Throughout this document, values are a machine-learned model's estimates of what the named functional would produce, not calculations or measurements. Some random noise has been added.

The surrogate HSE06 result for the binding energy of N on a host lattice site next to one vanadium atom in an interstitial position in germanium (remark: all defects neutral) is about 3.40 eV.
What does surrogate HSE06 give for the interstitial binding energy (relative to the existing neutral cluster and a distant neutral interstitial, positive if bound) of a single Cu interstitial attached to a vacant site bordered by four P in substitutional positions in Si? 3.68 eV.
The defect-pair binding energy (all species neutral, positive for attraction) that surrogate HSE06 assigns to substitutional Pd and an extra Cu atom between lattice sites side by side in silicon is 2.2 eV.
When Re at a site normally held by Ge and substitutional Sn on the Ge site in adjacent positions in the SiGe, ordered as zinc blende (the real alloy is random) lattice is treated with surrogate HSE06, the neutral-pair binding energy (positive when the pair is more stable than its separate neutral parts) is 0.2 eV.
